Estimated by a model fitted to DFT

[ML-HSE06] 4H-SiC, As_C-Cl_C pair: binding energy when E_F lies at the valence band's top = -1.27 eV
[ML-predicted r2SCAN] ZnTe (F-43m), Hf_Zn–V_Zn pair in charge state 0, zinc-blende: diffusion barrier = 1.5 eV
[ML-estimated HSE06] antiferrodistortive SrTiO3, 1NN complex of a single Zr atom replacing Sr with La on the Sr sublattice: binding energy associated with La_Sr(+1) + Zr_Sr(+2) → La_Sr–Zr_Sr(+3) = -0.09 eV
[surrogate HSE06] h-BN (P63/mmc), Y substituting for B as a nearest neighbour of C occupying one B site (remark: shallow levels aren't counted): ε(0/-1) − E_V = 4.84 eV
[estimated HSE06] bixbyite In2O3 (Ia-3), complex of Ca replacing an In atom and F replacing an O atom (remark: shallow levels aren't counted): transition level for +1/0 relative to the VBM = 0.33 eV
[ML-HSE06] θ-Al2O3, K on the Al site paired with a Al vacancy with charge -5: migration barrier = 2.83 eV
[ML-estimated HSE06] SiGe (F-43m), 0 state of Mg interstitial, ordered zinc-blende: rate-limiting migration barrier = 1.43 eV
[estimated HSE06] monoclinic HfO2, complex of substitutional Mn on the Hf sublattice and a Te_O substitution (remark: shallow levels aren't counted): +3/+2 thermodynamic level (from VBM) = 1.43 eV
[ML-r2SCAN] ZrO2 (P21/c), N migration by the interstitial mechanism, monoclinic, charge -1: diffusion barrier = 2.12 eV
[ML-predicted HSE06] α-quartz SiO2 (P3221), Ga on Si's site next to interstitial H (remark: shallow levels aren't counted): CBM-referenced depth of ε(+1/0) = 7.55 eV
[ML-predicted HSE06] InGaZnO4 (P2/m), Hf_In-Sc_In pair, an ordered alloy: fixed-charge binding energy (q = +1) = 0.14 eV
[ML-predicted HSE06] zircon (ZrSiO4), Y substituting for Zr immediately neighbouring the Cu-on-Zr substitution: binding energy (positive if they attract) (between neutral defects) = 0.7 eV
[estimated HSE06] wurtzite GaN, Be_i-Na_i pair (remark: shallow levels aren't counted): transition level above valence band (+3/+1) = 2.89 eV
[ML-HSE06] SnO2, S on interstitial sites, q = +4, rutile: migration barrier = 1.64 eV
[ML-estimated HSE06] zinc-blende GaAs, nearest-neighbor pair of a Ti_Ga substitution and F on the As site: reaction energy gain for F_As(+2) + Ti_Ga(0) → F_As–Ti_Ga(+2) = 0.54 eV
[estimated HSE06] zinc-blende GaSb, 1NN complex of Sb at a site normally held by Ga with the Ti-on-Ga substitution: binding energy in the neutral charge state = 0.17 eV
[estimated HSE06] silicon, aluminum on the silicon site next to titanium in place of one silicon atom: binding energy (positive if they attract) (Al_Si(-1) + Ti_Si(0) → Al_Si–Ti_Si(-1)) = 0.03 eV
[ML-HSE06] cubic Sc2O3, Ga_O-N_O complex: binding energy (positive if they attract) (Ga_O(+3) + N_O(+1) → Ga_O–N_O(+4)) = 2.71 eV
[ML-HSE06] 2H-WS2 (P63/mmc), Hf_W-Re_W complex: E_B (neutral) = 1.49 eV
[ML-predicted HSE06] SnO, interstitially diffusing Hf in charge state +1, tetragonal: long-range migration barrier = 1.29 eV
[ML-estimated HSE06] Hf0.5Zr0.5O2 in hafnia's polar orthorhombic form, with Hf and Zr in alternate (001) planes, substitutional Lu on the Zr sublattice paired with Zn at a Zr site: binding energy for all-neutral constituents = 0.8 eV
[ML-HSE06] hexagonal La2O3 (P-3m1), S_O-Co_i complex: binding energy of the +2 complex = 0.38 eV
[ML-HSE06] diamond, complex of one Cl atom in an interstitial position and the Al_C substitutional defect at nearest-neighbour separation (remark: shallow levels aren't counted): transition level below conduction band (0/-1) = 1.08 eV
[estimated HSE06] cubic Y2O3 (Ia-3), La substituting for Y in the first coordination shell of Cl occupying one O site: binding energy (positive if they attract) (Fermi level at the conduction band's bottom) = 0.24 eV